Surrogate-model predictions

TaRu(111) on a BaSnO3(100) substrate was studied in surrogate r2SCAN+rVV10 (remark: this method failed a lab check: work of separation), where its work per unit area to separate the interface into two free surfaces equals 3.25 J/m^2.
Within surrogate r2SCAN+rVV10, Gd2BiO2(001) on a Mo2B(001) substrate is found to have a work per unit area to separate the interface into two free surfaces of 3.52 J/m^2.
Within surrogate r2SCAN+rVV10, P-6m2 MoP(0001) on Pm-3m NbIr3(111) is found to have a work per unit area to separate the interface into two free surfaces of 5.5 J/m^2.
PtCoO2(0001) on a TiN(100) substrate was studied in surrogate r2SCAN+rVV10, where its work per unit area to separate the interface into two free surfaces equals 3.79 J/m^2.
Within surrogate r2SCAN+rVV10, CoGa(110) on a BaGeF6(01-12) substrate (remark: this method failed a lab check: work of separation) is found to have a work per unit area to separate the interface into two free surfaces of 0.58 J/m^2.
Within surrogate r2SCAN+rVV10, FePt(100) on a BaZnOS(001) substrate (remark: this method failed a lab check: work of separation) is found to have a work per unit area to separate the interface into two free surfaces of 1.18 J/m^2.
Mg2Ge(110) on a CaSO4(001) substrate was studied in surrogate r2SCAN+rVV10, where its work per unit area to separate the interface into two free surfaces equals 0.4 J/m^2.
Within surrogate r2SCAN+rVV10, Pt3Te4(0001) on a Hf3Te2(001) substrate is found to have a work per unit area to separate the interface into two free surfaces of 0.36 J/m^2.
hexagonal NbN(10-10) on an AuSn4(110) substrate was studied in surrogate r2SCAN+rVV10, where its work per unit area to separate the interface into two free surfaces equals 1.16 J/m^2.
YB12(111) on a LuIr2(111) substrate was studied in surrogate r2SCAN+rVV10, where its work per unit area to separate the interface into two free surfaces equals 6.09 J/m^2.
SrTl(110) on a RuP2(010) substrate was studied in surrogate r2SCAN+rVV10 (remark: this method failed a lab check: work of separation), where its work per unit area to separate the interface into two free surfaces equals 1.74 J/m^2.
Within surrogate r2SCAN+rVV10, MgWO4(110) on a SiO2(001) (P41212) substrate is found to have a work per unit area to separate the interface into two free surfaces of 2.04 J/m^2.
B-terminated aluminium diboride-type YB2(0001) with a Ca(001) overlayer was studied in surrogate r2SCAN+rVV10 (remark: this method has passed no lab check, and failed one on pairs that react), where its reversible work per unit area to separate the interface into two free surfaces equals 3.66 J/m^2.
Within surrogate r2SCAN+rVV10, CaZnF4(001) on a Sr2NBr(0001) substrate is found to have a work per unit area to separate the interface into two free surfaces of 0.24 J/m^2.
HfS3(001) on a ZnO2H2(001) substrate was studied in surrogate r2SCAN+rVV10, where its work per unit area to separate the interface into two free surfaces equals 0.25 J/m^2.
Hf(0001) on a TlInTe2(100) substrate was studied in surrogate r2SCAN+rVV10 (remark: this method failed a lab check: work of separation), where its work per unit area to separate the interface into two free surfaces equals 1.8 J/m^2.
rock salt-type VN(110) with a CoAl(110) overlayer was studied in surrogate r2SCAN+rVV10 (remark: this method has passed no lab check, and failed one on pairs that react), where its reversible work per unit area to separate the interface into two free surfaces equals 3.58 J/m^2.
Hf5Al3N(10-10) on a MgGeN2(010) substrate was studied in surrogate r2SCAN+rVV10 (remark: this method failed a lab check: work of separation), where its work per unit area to separate the interface into two free surfaces equals 2.24 J/m^2.
Within surrogate r2SCAN+rVV10, MnIr(110) on a TiO2(110) (P42/mnm) substrate (remark: this method failed a lab check: work of separation) is found to have a work per unit area to separate the interface into two free surfaces of 1.77 J/m^2.
SiO2(001) (α-cristobalite type) with an Y(0001) overlayer was studied in surrogate r2SCAN+rVV10 (remark: this method failed a lab check: a work of adhesion's change between two substrates), where its reversible work per unit area to separate the interface into two free surfaces equals 3.22 J/m^2.
Within surrogate r2SCAN+rVV10, NbAu2(10-10) on a ZnO2H2(010) substrate (remark: this method failed a lab check: work of separation) is found to have a work per unit area to separate the interface into two free surfaces of 2.28 J/m^2.
Within surrogate r2SCAN+rVV10, ZrPtGe(100) on a PtIn2(111) substrate is found to have a work per unit area to separate the interface into two free surfaces of 2.56 J/m^2.
LaRh2(111) on a MgSe(100) substrate was studied in surrogate r2SCAN+rVV10 (remark: this method failed a lab check: work of separation), where its work per unit area to separate the interface into two free surfaces equals 1.4 J/m^2.
Within surrogate r2SCAN+rVV10, tetragonal YSi2(001) on a XeF2(101) substrate (remark: this method failed a lab check: work of separation) is found to have a work per unit area to separate the interface into two free surfaces of 2.79 J/m^2.
Within surrogate r2SCAN+rVV10, RbLuSe2(0001) on an Ag2BaSnS4(010) substrate is found to have a work per unit area to separate the interface into two free surfaces of 0.35 J/m^2.
Within surrogate r2SCAN+rVV10, R-3m Bi2Te2Se(0001) on P-3m1 HfSe2(0001) is found to have a work per unit area to separate the interface into two free surfaces of 0.22 J/m^2.
Within surrogate r2SCAN+rVV10, V5Si3(101) on a Cu3Al(100) substrate is found to have a work per unit area to separate the interface into two free surfaces of 3.38 J/m^2.
CsICl2(11-20) on a Ge(111) substrate was studied in surrogate r2SCAN+rVV10, where its work per unit area to separate the interface into two free surfaces equals 0.88 J/m^2.
Within surrogate r2SCAN+rVV10, ScNi2(100) on a Mo2N(001) substrate is found to have a work per unit area to separate the interface into two free surfaces of 3.34 J/m^2.
Within surrogate r2SCAN+rVV10, Ca2Nb2O7(110) on a BaZrO3(110) substrate is found to have a work per unit area to separate the interface into two free surfaces of 1.16 J/m^2.
Within surrogate r2SCAN+rVV10, Zr2InN(0001) on a Tc(10-11) substrate is found to have a work per unit area to separate the interface into two free surfaces of 4.99 J/m^2.
Mo(100) on a Cr3C2(100) substrate was studied in surrogate r2SCAN+rVV10, where its work per unit area to separate the interface into two free surfaces equals 4.94 J/m^2.